ML-HSE06 with spin–orbit coupling predicts that Al0.4375Ga0.5625As/AlAs0.125P0.875 on GaAs(001) (remark: this method failed a lab check) has a conduction band offset E_c(AlAs0.125P0.875) − E_c(Al0.4375Ga0.5625As) of -0.66 eV. ML-r²SCAN+rVV10 predicts that the (101) surface plane of ErGa2 (Cmce, orthorhombic) has an electron work function of 4.10 eV. ML-r2SCAN predicts that Ra2LuTaO6 (Fm-3m) (temperature: 300) has a direction-averaged phonon thermal conductivity of the isotopically pure crystal at 300 K from the Boltzmann transport equation with r2SCAN of 6.3 W/m-K. ML-r²SCAN+rVV10 predicts that TiSi2(010) (Fddd) on cubic FeS2(100) (remark: this method failed a lab check) has a work of separation W_sep of 1.94 J/m². ML-HSE06 with spin–orbit coupling predicts that the junction between Zn0.0625Cd0.9375S0.75Se0.25 and In0.125Al0.875As0.6875Sb0.3125 on InP(001) (remark: this method failed a lab check) has a conduction band offset E_c(In0.125Al0.875As0.6875Sb0.3125) − E_c(Zn0.0625Cd0.9375S0.75Se0.25) of 1.00 eV. ML-r²SCAN with HSE06 band edges gives the ScPd/GaN(10-10) interface (remark: this method failed a lab check) a φ_Bn of 0.66 eV. ML-r2SCAN gives CuSi8 (R-3m, rhombohedral) an estimated band gap E_g of 0.00 eV. ML-r2SCAN predicts that a film of crystalline MoZrC2 on a-HfO2, interfacial oxygen 2 nm⁻² (remark: a learned potential made the glass; this method failed a lab check) has an effective work function of the metal on the dielectric of 3.88 eV. ML-r²SCAN+rVV10 with HSE06 band edges gives S on Cd's site in Mg2HgCdS4 (I-42m) (remark: further charges may be stable) a (0/−) level relative to the valence band maximum of 1.91 eV. ML-r²SCAN+U and HSE06 gives BaMgVF6 (P2/m, monoclinic) an ε_inf of 2.15. ML-r²SCAN+rVV10 with HSE06 band edges predicts that F-43m ScNiSb(110) on P21/m HfSe3(101), fit 2 has a valence band offset E_v(ScNiSb) − E_v(HfSe3) of 0.32 eV. an ML model of a learned potential gives Te0.66Al0.34O0.934N0.597 glass a ρ of 4.40 g/cm³. ML-r2SCAN predicts that AlGa6Ni3 (P4/mmm, tetragonal) has a compression modulus of 115 GPa. ML-r2SCAN gives NbNi3 on c-BN(001) a specific interface energy γ_i of 3.89 J/m². ML-r²SCAN with HSE06 band edges predicts that the Mg5Ga2/Ge(111) interface (remark: this method failed a lab check) has a φ_Bn of 0.54 eV. ML-r²SCAN+rVV10 with HSE06 band edges gives a vacant Ag site (VAg) in Ag2GaBSe4 (I-4, tetragonal) (remark: further charges may be stable) a (0/−) level relative to the valence band maximum of 0.05 eV. ML-r2SCAN gives a film of MnSi on a-HfO2 (remark: a learned potential made the glass) a rigid work of separation of 1.39 J/m². an ML model of a dielectric-dependent hybrid with spin–orbit coupling gives La0.5Bi0.5Ga0.75Sc0.25O3/CaSnO3 on PrScO3(001) (remark: this method failed a lab check) a valence band offset E_v(La0.5Bi0.5Ga0.75Sc0.25O3) − E_v(CaSnO3) of 1.35 eV. ML-r²SCAN with HSE06 band edges predicts that the WSi2/ZnO(000-1) interface (remark: this method failed a lab check) has a φ_Bn of 0.03 eV. ML-r²SCAN+rVV10 with HSE06 band edges predicts that B1 CdO(100) covered by hexagonal ZnO(11-20) has a valence band offset E_v(ZnO) − E_v(CdO) of -0.03 eV. ML-r²SCAN+rVV10 with HSE06 band edges predicts that P4/mmm CuAu(001) on P63mc MgTe(10-10), fit 3 (remark: this method failed a lab check) has a φ_Bn of 1.49 eV. ML-r²SCAN with HSE06 band edges predicts that interstitial P (P_i) in Ca3TlInP4 (Imm2, orthorhombic) (under the most favorable growth conditions for the defect) (remark: further charges may be stable) has a ΔH_f (E_F = E_VBM + E_g/2) of 1.30 eV. ML-r²SCAN+rVV10 predicts that the (010) surface plane of AgCd2AlSe4 (Pmn21, orthorhombic) (from the bulk band edges) has a valence band maximum below the vacuum level of 5.97 eV. ML-r²SCAN+rVV10 with HSE06 band edges predicts that the face-centered cubic Ag(111)/trigonal SrZn2As2(10-11) interface (remark: this method failed a lab check) has a φ_Bn of 0.66 eV.